Surrogate-model predictions

crystal & space group & system & functional & result \\
\hline
o-HfO2 & Pca21 & nearest-neighbour pair of Te substituting for O and B at a site normally held by Hf & ML-HSE06 & binding energy for B_Hf(-3) + Te_O(0) → B_Hf–Te_O(-3) 2.01 eV \\
θ-Al2O3 & - & substitutional Nb on the Al sublattice paired with a Li interstitial & surrogate HSE06 & binding energy with pair and constituents neutral 1.42 eV \\
diamond cubic Si & - & substitutional Ge on the Si site as a nearest neighbour of the Si vacancy & ML-predicted HSE06 & binding energy associated with Ge_Si(0) + v_Si(-2) → Ge_Si–v_Si(-2) 0.39 eV \\
wurtzite GaN & P63mc & F replacing a N atom paired with a vacant N site & ML-HSE06 & binding energy (positive if they attract) (F_N(0) + v_N(-1) → F_N–v_N(-1)) 0.88 eV \\
SiC & P63mc & interstitial I atoms [+1], 4H & estimated r2SCAN & rate-limiting migration barrier 1.83 eV \\